Surrogate-model predictions

With ML-predicted r²SCAN+rVV10, we obtain for Fm-3m ScSe(100) on P63/mmc PtSb(10-10) an ideal work of separation (W_sep) of 1.13 J/m2.
With ML-predicted r²SCAN+rVV10, we obtain for Pm-3m VTc(110) on I4/m Ti5Te4(100) an ideal work of separation (W_sep) of 1.61 J/m2.
With ML-predicted r²SCAN+rVV10, we obtain for a film of tetragonal CaHI(001) on orthorhombic BiInO₃(010) an ideal work of separation (W_sep) of 0.3 J/m2.
Calculations on a film of cubic CuCl(100) on pyrochlore La₂Sn₂O₇(100) with ML-predicted r²SCAN+rVV10 yield an ideal work of separation (W_sep) of 1.78 J/m2.
Calculations on a film of M-NdNbO₄(010) on trigonal CaZn₂P₂(0001) with ML-predicted r²SCAN+rVV10 yield an ideal work of separation (W_sep) of 0.73 J/m2.
With ML-predicted r²SCAN+rVV10, we obtain for a film of hexagonal TaSi₂(10-10) on orthorhombic YF₃(111) (remark: this method failed a lab check: work of separation) an ideal work of separation (W_sep) of 1.3 J/m2.
Calculations on Fm-3m Cu(110) on P-3m1 PtTe2(0001) with ML-predicted r²SCAN+rVV10 yield an ideal work of separation (W_sep) of 1.51 J/m2.
Calculations on F-43m CdTe(111)B on Pnma PbBr2(001) with ML-predicted r²SCAN+rVV10 yield an ideal work of separation (W_sep) of 0.37 J/m2.
With ML-predicted r²SCAN+rVV10, we obtain for a film of orthorhombic ScSi(001) on anti-ThCr2Si2-type Gd₂BiO₂(001) an ideal work of separation (W_sep) of 1.76 J/m2.
With ML-predicted r²SCAN+rVV10, we obtain for a film of monoclinic TaSb₂(001) on hexagonal MoP(0001) an ideal work of separation (W_sep) of 4.22 J/m2.
Calculations on a film of tetragonal CoPt(100) on cubic ZnS(111)B with ML-predicted r²SCAN+rVV10 (remark: this method failed a lab check: work of separation) yield an ideal work of separation (W_sep) of 1.75 J/m2.
Calculations on a film of tetragonal Cu₂ZnSnSe₄(100) on spinel ZnCr₂O₄(100) with ML-predicted r²SCAN+rVV10 yield an ideal work of separation (W_sep) of 1.74 J/m2.